# Values estimated by a neural network for real and hypothetical materials (not first-principles results)

* Mg3Ni in P63cm, No. 185: ML-r2SCAN imaginary part of the interband dielectric function at 2 eV 20.3
* Zr3In6Ga4Pd15W2 in P-42m, No. 111: ML-r2SCAN imaginary part of the interband dielectric function at 2 eV 19.6
* Tl2In2Bi5W9 in Pbcn, No. 60: ML-r2SCAN imaginary part of the interband dielectric function at 2 eV 23.4
* Ca3La9Al12Ni13 in R3m, No. 160: ML-r2SCAN imaginary part of the interband dielectric function at 2 eV 20.2
* TiNbZnNi in Pmmm, No. 47: ML-r2SCAN imaginary part of the interband dielectric function at 2 eV 18.3
* HfCe3C3N in R3m, No. 160: ML-r2SCAN imaginary part of the interband dielectric function at 2 eV 12.9
* CaYGe2Ni4 in R-3m, No. 166: ML-r2SCAN imaginary part of the interband dielectric function at 2 eV 10.4
* Y5BSe5 in C2/m, No. 12: ML-r2SCAN+rVV10 imaginary part of the interband dielectric function at 2 eV 3.98